Surrogate-model predictions

We ran estimated r2SCAN+rVV10 on a Pd2Si(11-21)/W5Si3(101) junction and found that its work of separation is 3.5 J/m². When a Ti(0001)/ZnSe(111)A junction is calculated with estimated r2SCAN+rVV10 (remark: this method failed a lab check: work of separation), the work of separation is 2.4 J/m². We ran estimated r2SCAN+rVV10 on a Ta2C(0001)/SrMnO3(111) junction (remark: this method failed a lab check: work of separation) and found that its work of separation is 4 J/m². We ran estimated r2SCAN+rVV10 on F-43m BP(111)B on P63mc ZnO(0001)B and found that its work of separation is 2.4 J/m². We ran estimated r2SCAN+rVV10 on I4/mcm CuAl2(211) on Pm-3m RuAl(100) and found that its work of separation is 5.6 J/m². We ran estimated r2SCAN+rVV10 on a film of Zr(0001) on NiGe(210) (remark: this method has passed no lab check, and failed one on pairs that react) and found that its work of separation is 3.4 J/m². We ran estimated r2SCAN+rVV10 on a Mg(10-10)/MgCu2(110) junction and found that its work of separation is 2.1 J/m². When La(001) on W-ended WC(0001) (tungsten carbide structure) is calculated with estimated r2SCAN+rVV10 (remark: this method has passed no lab check, and failed one on pairs that react), the work of separation is 2.7 J/m². When a NiSb2(010)/FePd(101) junction is calculated with estimated r2SCAN+rVV10, the work of separation is 2 J/m². We ran estimated r2SCAN+rVV10 on a Na(110)/Gd3NbO7(111) junction (remark: this method failed a lab check: work of separation) and found that its work of separation is 1.2 J/m². When Pnma ZrPtGe(101) on Pmc21 AlInN2(010) [wurtzite (10-10)] is calculated with estimated r2SCAN+rVV10 (remark: this method failed a lab check: work of separation), the work of separation is 2.3 J/m². We ran estimated r2SCAN+rVV10 on a hexagonal CdSe(10-10)/BaTiF6(11-20) junction and found that its work of separation is 0.3 J/m².